amorphous Zr49Si18Cu17La16 oxide
functional: ML-r2SCAN
remark: a learned potential made the glass
static dielectric constant: 18.5

Zn0.44Al0.38Ga0.18O1.28 glass
functional: ML-r2SCAN
remark: a learned potential made the glass
static dielectric constant: 10.4

amorphous Sn59In22P19 oxide
functional: ML-r2SCAN
remark: a learned potential made the glass
static dielectric constant: 12.7

Si0.53K0.29P0.09Zn0.09O1.52 glass
functional: ML-r2SCAN
remark: a learned potential made the glass
static dielectric constant: 5.72

silicon boron aluminum oxynitride glass (B/(Si+B+Al) = 0.2, Al/(Si+B+Al) = 0.1, N/(N+O) = 0.5)
functional: ML-r2SCAN
remark: a learned potential made the glass
static dielectric constant: 6.06

Ga0.22Sb0.28Te0.43S0.07 glass
functional: ML-r2SCAN
remark: a learned potential made the glass
static dielectric constant: 27.9

Hf0.69Ta0.25Zr0.06O2.125 glass
functional: ML-r2SCAN
remark: a learned potential made the glass
static dielectric constant: 19.5

amorphous Si79Ca14Zr7 oxynitride with 74% N
functional: ML-r2SCAN
remark: a learned potential made the glass
static dielectric constant: 10.0

Hf0.57Ta0.36Si0.07O2.18 glass
functional: ML-r2SCAN
remark: a learned potential made the glass
static dielectric constant: 17.1

Sr0.57Nb0.25Zr0.18O1.555 glass
functional: ML-r2SCAN
remark: a learned potential made the glass
static dielectric constant: 15.7

melt-quenched amorphous (ZnO)0.46(SiO2)0.43(WO3)0.11
functional: ML-r2SCAN
remark: a learned potential made the glass
static dielectric constant: 7.8

amorphous Ta93Zr7 oxynitride with 7% N
functional: ML-r2SCAN
remark: a learned potential made the glass
static dielectric constant: 20.5

Ge0.26Sb0.15Se0.27S0.32 glass
functional: ML-r2SCAN
remark: a learned potential made the glass
static dielectric constant: 13.7

amorphous Si91Cu9 oxide
functional: ML-r2SCAN
remark: a learned potential made the glass
static dielectric constant: 4.08

Si0.44Ta0.42Te0.14O2.21 glass
functional: ML-r2SCAN
remark: a learned potential made the glass
static dielectric constant: 10.0

Hf0.5Ti0.24Ta0.15Sc0.11O2.02 glass
functional: ML-r2SCAN
remark: a learned potential made the glass
static dielectric constant: 21.2